Neural-network predictions for known or invented materials (not first-principles results)

Crystal, Space group, Functional, Cohesive energy (E_coh) [eV atom⁻¹]
Be2LaTaO6, "Pc, monoclinic", ML-r²SCAN+rVV10, 7.06
Ba16LaAg8B7O32, "I4/mmm, tetragonal", ML-r2SCAN, 5.52
GeTi15O32, "Fmmm, orthorhombic", ML-r2SCAN, 6.66
RbNa2InBr4, "P2/m, monoclinic", ML-r²SCAN+rVV10, 2.97
La2Bi4Pb3O2, "C2/m, monoclinic", ML-r2SCAN, 3.99
Ba3In11, "Immm, orthorhombic", ML-r2SCAN, 2.77
Cr2Te3 (chromium(III) telluride), "R-3, rhombohedral", ML-r2SCAN, 3.22
SmIn3Si4O14, "P1, triclinic", ML-r2SCAN, 5.89
ZnBe2Se3, "Cc, monoclinic", ML-r2SCAN, 3.64
FeIn5Te, P4/mmm, ML-r2SCAN, 2.70
Y2(SeO4)3, Pbcn, ML-r2SCAN, 4.67
Pr2Al3Si2NiRh, "P4/mmm, tetragonal", ML-r2SCAN, 5.04